Surrogate-model predictions

| formula | space group | case | theory | result |
|---|---|---|---|---|
| 4H-SiC | P6_3mc, No. 186 | S_C-S_C pair | ML-DFT-HSE06 | association energy for neutral pair from neutral constituents (positive = bound) 0.27 eV |
| Si2N2O | Cmc2_1, No. 36 | O_N-Nb_Si pair | ML-estimated DFT-HSE06 | association energy for neutral pair from neutral constituents (positive = bound) 2.56 eV |
| monoclinic HfO2 | P2_1/c, No. 14 | Sr_Hf-As_Hf pair | surrogate DFT-HSE06 | association energy for As_Hf⁺ + Sr_Hf⁺ → (As_Hf–Sr_Hf)²⁺ (positive = bound) 0.71 eV |
| HfZrO4 | Pc, No. 7 | Mg_Hf-In_Hf pair, ordered alloy | ML-predicted DFT-HSE06 | association energy for Fermi level at the host's own trapped hole's level (positive = bound) 0.83 eV |
| argutite (GeO2) | - | H_i-C_O pair | ML-DFT-HSE06 | association energy for C_O⁴⁺ + H_i⁺ → (C_O–H_i)⁵⁺ (positive = bound) -0.94 eV |
| wurtzite GaN | P63mc | Ta on Ga's site next to interstitial vanadium (V, which isn't a vacancy) | ML-estimated DFT-HSE06 | association energy for Ta_Ga²⁺ + vanadium_i³⁺ → (Ta_Ga–vanadium_i)⁵⁺ (positive = bound) -2.19 eV |
| monoclinic Ga2O3 | - | Li_Ga-C_Ga pair | surrogate DFT-HSE06 | association energy for C_Ga⁺ + Li_Ga⁺ → (C_Ga–Li_Ga)²⁺ (positive = bound) 1 eV |
| monoclinic ZrO2 | P21/c | Sr on Zr's site next to W on Zr's site | surrogate DFT-HSE06 | association energy for neutral pair from neutral constituents (positive = bound) 4.99 eV |